Values estimated by a neural network for materials that may not exist:

With ML-r2SCAN+rVV10, we obtain for C16H6O8Sn2 [C2/m] a shear modulus G of 9.7 GPa.
Calculations on Ba4Sr4SnPbCl20 [I4/m] with ML-r2SCAN+rVV10 yield a shear modulus G of 13.2 GPa.
With ML-DFT-r2SCAN, we obtain for NdMg3Si3Mo2 [I4/mmm] a shear modulus G of 62 GPa.
With ML-DFT-r2SCAN, we obtain for GaNb [Amm2] a shear modulus G of 88 GPa.
Calculations on BaV2O5 [Cccm] with ML-r2SCAN+U yield a shear modulus G of 35.3 GPa.
With ML-r2SCAN+rVV10, we obtain for CsBaN [F-43m] a shear modulus G of 7.4 GPa.
With ML-DFT-r2SCAN, we obtain for MnCo3NiAl4 [Cmmm] a shear modulus G of 103 GPa.
With ML-DFT-r2SCAN, we obtain for SrYS2 [R-3m] a shear modulus G of 46.7 GPa.
With ML-DFT-r2SCAN, we obtain for BiAl3(TlO3)4 [R32] a shear modulus G of 68 GPa.
With ML-DFT-r2SCAN, we obtain for PdRuCuZn [F-43m] a shear modulus G of 57 GPa.
With ML-r2SCAN+rVV10, we obtain for CaAg2SiS4 [I222] a shear modulus G of 14.6 GPa.
With ML-DFT-r2SCAN, we obtain for V2SiS4 [Fd-3m] a shear modulus G of 52 GPa.
With ML-DFT-r2SCAN, we obtain for ScCuSb [P3m1] a shear modulus G of 45.5 GPa.
Calculations on HfZrCl8 [C2] with ML-r2SCAN+D4 yield a shear modulus G of 7.3 GPa.
Calculations on W3Cr3GeSi [Ia-3] with ML-DFT-PBEsol yield a shear modulus G of 143 GPa.
Calculations on Sc2RuGa8 [P4/mmm] with ML-DFT-r2SCAN yield a shear modulus G of 53 GPa.